Predictions of a model fitted to DFT for real and hypothetical materials

Calculations on CoSe<sub>2</sub>I in bilayer form with ML-r2SCAN+rVV10 (remark: this method failed a lab check) yield an interfacial work of separation of 0.352 J/m2.

With ML-r2SCAN+rVV10, we obtain for WCu<sub>2</sub>Te<sub>4</sub> in bilayer form (remark: this method failed a lab check) an interfacial work of separation of 0.338 J/m2.

With ML-r2SCAN+rVV10, we obtain for CrAgP<sub>2</sub>Se<sub>6</sub> in bilayer form (remark: this method failed a lab check) an interfacial work of separation of 0.262 J/m2.

Calculations on bilayer MgTl2Te4 with ML-r2SCAN+rVV10 (remark: this method failed a lab check) yield an interfacial work of separation of 0.286 J/m2.

Calculations on HfTiSe<sub>4</sub> in bilayer form with ML-r2SCAN+rVV10 (remark: this method failed a lab check) yield an interfacial work of separation of 0.306 J/m2.

Calculations on bilayer VCoTe3 with ML-r2SCAN+rVV10 (remark: this method failed a lab check) yield an interfacial work of separation of 0.359 J/m2.

Calculations on GaPbTe in bilayer form with ML-r2SCAN+rVV10 (remark: this method failed a lab check) yield an interfacial work of separation of 0.263 J/m2.

Calculations on Cd<sub>3</sub>Cu<sub>2</sub>O<sub>4</sub>I<sub>2</sub> in bilayer form with ML-r2SCAN+rVV10 (remark: this method failed a lab check) yield an interfacial work of separation of 0.295 J/m2.

Calculations on MoZnTeO<sub>6</sub> in bilayer form with ML-r2SCAN+rVV10 (remark: this method failed a lab check) yield an interfacial work of separation of 0.539 J/m2.

With ML-r2SCAN+rVV10, we obtain for bilayer BaSbSe2F (remark: this method failed a lab check) an interfacial work of separation of 0.332 J/m2.

Calculations on As<sub>2</sub>S<sub>3</sub> in bilayer form with ML-r2SCAN+rVV10 (remark: this method failed a lab check) yield an interfacial work of separation of 0.261 J/m2.

With ML-r2SCAN+rVV10, we obtain for LiFeP<sub>2</sub>Se<sub>6</sub> in bilayer form (remark: this method failed a lab check) an interfacial work of separation of 0.254 J/m2.

With ML-r2SCAN+rVV10, we obtain for LuFCl in bilayer form (remark: this method failed a lab check) an interfacial work of separation of 0.229 J/m2.

With ML-r2SCAN+rVV10, we obtain for bilayer Bi3Te4 (remark: this method failed a lab check) an interfacial work of separation of 0.332 J/m2.

With ML-r2SCAN+rVV10, we obtain for Ti<sub>2</sub>AsS<sub>2</sub> in bilayer form (remark: this method failed a lab check) an interfacial work of separation of 0.370 J/m2.

With ML-r2SCAN+rVV10, we obtain for Zn<sub>3</sub>Bi<sub>2</sub>S<sub>6</sub> in bilayer form (remark: this method failed a lab check) an interfacial work of separation of 0.462 J/m2.

Calculations on Nb<sub>3</sub>GeO<sub>6</sub> in bilayer form with ML-r2SCAN+rVV10 (remark: this method failed a lab check) yield an interfacial work of separation of 0.374 J/m2.

With ML-r2SCAN+rVV10, we obtain for bilayer Mn3Te4 (remark: this method failed a lab check) an interfacial work of separation of 0.505 J/m2.

Calculations on bilayer SiAs2 with ML-r2SCAN+rVV10 (remark: this method failed a lab check) yield an interfacial work of separation of 0.291 J/m2.

With ML-r2SCAN+rVV10, we obtain for bilayer InTe (remark: this method failed a lab check) an interfacial work of separation of 0.229 J/m2.

With ML-r2SCAN+rVV10, we obtain for CuPSe<sub>3</sub> in bilayer form (remark: this method failed a lab check) an interfacial work of separation of 0.282 J/m2.

With ML-r2SCAN+rVV10, we obtain for Ag<sub>2</sub>IF(H<sub>2</sub>O) in bilayer form (remark: this method failed a lab check) an interfacial work of separation of 0.568 J/m2.

Calculations on bilayer AgBiP<sub>2</sub>Se<sub>6</sub> (space group 148) with ML-r2SCAN+rVV10 (remark: this method failed a lab check) yield an interfacial work of separation of 0.262 J/m2.

Calculations on SnBi<sub>2</sub>Se<sub>4</sub> in bilayer form with ML-r2SCAN+rVV10 (remark: this method failed a lab check) yield an interfacial work of separation of 0.297 J/m2.